Estimates for ideal, clean interfaces

a film of Sb2S3(100) [Pnma] on KPrO2(10-14) [R-3m] was studied in ML-predicted r2SCAN+rVV10, where its ideal work of separation (W_sep) equals 0.43 J/m2.
a film of CdS(11-20) [P63mc] on InSe(0001) [R3m] was studied in ML-predicted r2SCAN+rVV10, where its ideal work of separation (W_sep) equals 0.23 J/m2.
Within ML-predicted r2SCAN+rVV10, a film of GaP(110) [F-43m] on Sb2Te3(0001) [R-3m] is found to have an ideal work of separation (W_sep) of 0.28 J/m2.
Within ML-predicted r2SCAN+rVV10, a film of Pt(100) [Fm-3m] on Ba3SnO(110) [Pm-3m] is found to have an ideal work of separation (W_sep) of 2.19 J/m2.
Within ML-predicted r2SCAN+rVV10, a film of ThRh3(110) [Pm-3m] on WN(0001) [P-6m2] is found to have an ideal work of separation (W_sep) of 5.65 J/m2.
Within ML-predicted r2SCAN+rVV10, a film of Nb5Si3(101) [I4/mcm] on Ti3Ge(101) [I-4] is found to have an ideal work of separation (W_sep) of 4.34 J/m2.
Pm-3m CoGa(110) on Pnma Ru4Si3(001) was studied in ML-predicted r2SCAN+rVV10, where its ideal work of separation (W_sep) equals 3.45 J/m2.
a film of Cu2GeTe3(010) [Imm2] on CaMg2Sb2(10-11) [P-3m1] was studied in ML-predicted r2SCAN+rVV10 (remark: this method failed a lab check: work of separation), where its ideal work of separation (W_sep) equals 0.44 J/m2.
Within ML-predicted r2SCAN+rVV10, a film of FeNi(001) [P4/mmm] on MgSb2O6(001) [P42/mnm] (remark: this method failed a lab check: work of separation) is found to have an ideal work of separation (W_sep) of 3.95 J/m2.
a film of HfH2(101) [I4/mmm] on ZrTe3(001) [P21/m] was studied in ML-predicted r2SCAN+rVV10, where its ideal work of separation (W_sep) equals 1.02 J/m2.
a film of Os(0001) [P63/mmc] on NbPd3(101) [I4/mmm] was studied in ML-predicted r2SCAN+rVV10, where its ideal work of separation (W_sep) equals 5.33 J/m2.
a film of MoN(10-10) [P63mc] on BaMgF4(010) [Cmc21] was studied in ML-predicted r2SCAN+rVV10 (remark: this method failed a lab check: work of separation), where its ideal work of separation (W_sep) equals 0.67 J/m2.
Fm-3m YH2(110) on R-3c LaCuO3(01-12) was studied in ML-predicted r2SCAN+rVV10, where its ideal work of separation (W_sep) equals 5.04 J/m2.
a film of Cu2GeTe3(010) [Imm2] on NbAs2(001) [C2/m] was studied in ML-predicted r2SCAN+rVV10, where its ideal work of separation (W_sep) equals 1.44 J/m2.
Within ML-predicted r2SCAN+rVV10, the Pt(111)/Hf-terminated HfB2(0001) interface (remark: this method has passed no lab check, and failed one on pairs that react) is found to have a separation work of 6.34 J/m2.
Within ML-predicted r2SCAN+rVV10, a film of MgB2(0001) [P6/mmm] on Ti3O(10-11) [P-31c] is found to have an ideal work of separation (W_sep) of 7.28 J/m2.